Neural-network predictions for known or invented materials (not calculations).

1. Pb2Hg2Te3 (C2/c, no. 15), neutral vacancy on the Te sublattice: ML-r²SCAN+rVV10 net magnetic moment of the vacancy supercell relative to the pristine supercell 0.000 μB
2. TiMnPb2O6 (P4mm, no. 99), neutral vacancy on the O sublattice: ML-r²SCAN+U net magnetic moment of the vacancy supercell relative to the pristine supercell 0.771 μB
3. SbGaO4 (Cmmm, no. 65), neutral vacancy on the O sublattice: ML-r2SCAN net magnetic moment of the vacancy supercell relative to the pristine supercell 0.001 μB
4. MgMoO4 (P2/c), neutral O vacancy: ML-r2SCAN net magnetic moment of the vacancy supercell relative to the pristine supercell 0.274 μB
5. PdCoSi (Pnma, no. 62), neutral vacancy on the Co sublattice: ML-r2SCAN net magnetic moment of the vacancy supercell relative to the pristine supercell 0.955 μB
6. Hg2TeSe (R3m, no. 160), neutral vacancy on the Hg sublattice: ML-r²SCAN+rVV10 net magnetic moment of the vacancy supercell relative to the pristine supercell 0.003 μB
7. In2Y4O9 (P-3c1, no. 165), neutral vacancy on the O sublattice: ML-r2SCAN net magnetic moment of the vacancy supercell relative to the pristine supercell 0.002 μB
8. CsAsO3 (P21, no. 4), neutral vacancy on the O sublattice: ML-r2SCAN net magnetic moment of the vacancy supercell relative to the pristine supercell -0.001 μB
9. Th2Zn6Sc2O6S7 (P-4m2, no. 115), neutral vacancy on the O sublattice: ML-r2SCAN net magnetic moment of the vacancy supercell relative to the pristine supercell 0.002 μB
10. CsBiMgTe3 (Cmcm), neutral Te vacancy: ML-r²SCAN+rVV10 net magnetic moment of the vacancy supercell relative to the pristine supercell 0.000 μB
11. Pd3ZrLa2Sr (Pnna, no. 52), neutral vacancy on the La sublattice: ML-r2SCAN net magnetic moment of the vacancy supercell relative to the pristine supercell 0.003 μB
12. ThMgO3 (P21/c, no. 14), neutral vacancy on the O sublattice: ML-r2SCAN net magnetic moment of the vacancy supercell relative to the pristine supercell -0.002 μB
13. AgLi2Sb (Cmcm, no. 63), neutral vacancy on the Ag sublattice: ML-r²SCAN+rVV10 net magnetic moment of the vacancy supercell relative to the pristine supercell 0.105 μB
14. BiSr4Li2AsTe2 (Pmmn, no. 59), neutral vacancy on the Te sublattice: ML-r²SCAN+rVV10 net magnetic moment of the vacancy supercell relative to the pristine supercell 0.001 μB
15. Cu6GeO8 (I422), neutral O vacancy: ML-r2SCAN net magnetic moment of the vacancy supercell relative to the pristine supercell 0.007 μB
16. PrInO3 (R-3c, no. 167), neutral vacancy on the O sublattice: ML-r2SCAN (remark: 4f moments left out) net magnetic moment of the vacancy supercell relative to the pristine supercell 0.002 μB
17. La2ZrVO6 (P21/c), neutral O vacancy: ML-r2SCAN net magnetic moment of the vacancy supercell relative to the pristine supercell 0.005 μB
18. ScInTe3 (R3m, no. 160), neutral vacancy on the Sc sublattice: ML-r²SCAN+rVV10 net magnetic moment of the vacancy supercell relative to the pristine supercell 0.410 μB
19. Ti2Tl2S7 (Fd-3m, no. 227), neutral vacancy on the S sublattice: ML-r2SCAN net magnetic moment of the vacancy supercell relative to the pristine supercell -0.004 μB
20. InTaMoO5(MoO3) (Pca21), neutral O vacancy: ML-r²SCAN+rVV10 net magnetic moment of the vacancy supercell relative to the pristine supercell 0.016 μB
21. Ag2GeOSe2 (Imm2, no. 44), neutral vacancy on the Ag sublattice: ML-r²SCAN+rVV10 net magnetic moment of the vacancy supercell relative to the pristine supercell 0.001 μB
22. CeRh3Mg2 (P6/mmm), neutral Rh vacancy: ML-r2SCAN net magnetic moment of the vacancy supercell relative to the pristine supercell 0.003 μB
23. Mo3TaB2C2 (Amm2, no. 38), neutral vacancy on the C sublattice: ML-r2SCAN net magnetic moment of the vacancy supercell relative to the pristine supercell -0.001 μB
24. Au4Li (I4/mcm, no. 140), neutral vacancy on the Li sublattice: ML-r2SCAN net magnetic moment of the vacancy supercell relative to the pristine supercell -0.004 μB
25. Zn3Zr7Ca3RbO21 (R-3, no. 148), neutral vacancy on the O sublattice: ML-r2SCAN net magnetic moment of the vacancy supercell relative to the pristine supercell -0.110 μB
26. Fe6Ga (R-3m), neutral Fe vacancy: ML-r2SCAN net magnetic moment of the vacancy supercell relative to the pristine supercell -2.069 μB
27. NiThSc2O6 (R-3, no. 148), neutral vacancy on the O sublattice: ML-r²SCAN+U net magnetic moment of the vacancy supercell relative to the pristine supercell 0.004 μB
28. Sn2MnAt6 (Pbcn), neutral At vacancy: ML-r2SCAN net magnetic moment of the vacancy supercell relative to the pristine supercell 1.024 μB
29. TiHf7O16 (P-1, no. 2), neutral vacancy on the O sublattice: ML-r2SCAN net magnetic moment of the vacancy supercell relative to the pristine supercell 0.004 μB
30. MgCu2O4 (I41/amd, no. 141), neutral vacancy on the O sublattice: ML-r2SCAN net magnetic moment of the vacancy supercell relative to the pristine supercell 0.003 μB
31. Ti2GeO6 (Ibam), neutral O vacancy: ML-HSE06 net magnetic moment of the vacancy supercell relative to the pristine supercell -0.001 μB
32. Er6C3Te2 (P-3m1, no. 164), neutral vacancy on the Er sublattice: ML-r2SCAN (remark: 4f moments left out) net magnetic moment of the vacancy supercell relative to the pristine supercell 0.005 μB